Surrogate-model predictions

| Crystal | Theory | Remark | Result |
|---|---|---|---|
| FePt(100) deposited on Ru(0001) | estimated r2SCAN+rVV10 | - | separation work 4.55 J/m^2 |
| Ta4N5(001) deposited on LiI(100) | estimated r2SCAN+rVV10 | this method failed a lab check: work of separation | separation work 0.62 J/m^2 |
| NdMg2(111) deposited on Ti3InN(110) | estimated r2SCAN+rVV10 | - | separation work 2.75 J/m^2 |
| YGe(010) deposited on CaF2(110) | estimated r2SCAN+rVV10 | this method failed a lab check: work of separation | separation work 1.12 J/m^2 |
| KBr(110) deposited on hexagonal BN(0001) | estimated r2SCAN+rVV10 | - | separation work 0.23 J/m^2 |
| AlGaN2(010) [wurtzite (10-10)] deposited on SrCaSi(100) | estimated r2SCAN+rVV10 | - | separation work 1.82 J/m^2 |
| B-terminated YB2(0001) (aluminium diboride structure) covered by AgMg(110) | estimated r2SCAN+rVV10 | this method has passed no lab check, and failed one on pairs that react | ideal work of separation (W_sep) 3.39 J/m^2 |
| ZrW2(111) deposited on Ti3AlC2(0001) | estimated r2SCAN+rVV10 | - | separation work 5.57 J/m^2 |